Task: estimate the ML-r2SCAN+U result for Ti3MnMo2P6O27 [P21].
Answer: effective mass (holes) 16.4 m_e

Q: What does ML-r2SCAN+rVV10 give for RbAg2InCl6 [P-1]?
A: The effective mass (holes) is 4.0 m_e.

Q: What does ML-r2SCAN+U give for BaCa3Cr4Sn2O12 [P21]?
A: The effective mass (holes) is 4.9 m_e.

Task: estimate the ML-r2SCAN+rVV10 result for Rb2BeTe2 [R3m].
Answer: effective mass (holes) 1.30 m_e

Q: What does ML-r2SCAN meta-GGA give for InNb3(AsO4)6 [R3]?
A: The effective mass (holes) is 16.8 m_e.

Task: estimate the ML-r2SCAN+U result for BaCeV(TmO4)3 [Cc].
Answer: effective mass (holes) 6.1 m_e

Task: estimate the ML-r2SCAN+rVV10 result for Cs2K4Tc3I15BrCl2 [I4mm].
Answer: effective mass (holes) 1.42 m_e

Task: estimate the ML-r2SCAN meta-GGA result for FrPrNdF11 [P4/mbm].
Answer: effective mass (holes) 7.0 m_e

Task: estimate the ML-r2SCAN meta-GGA result for B4O3N2 [Fdd2].
Answer: effective mass (holes) 1.74 m_e

Task: estimate the ML-r2SCAN+rVV10 result for ordered K0.625Cs0.375Cl [R-3m].
Answer: effective mass (holes) 3.9 m_e

Task: estimate the ML-r2SCAN+U result for Ni2FeReO6 [P-1].
Answer: effective mass (holes) 6.4 m_e

Q: What does ML-r2SCAN+rVV10 give for Na2TlSn2I7 [Imm2]?
A: The effective mass (holes) is 0.190 m_e.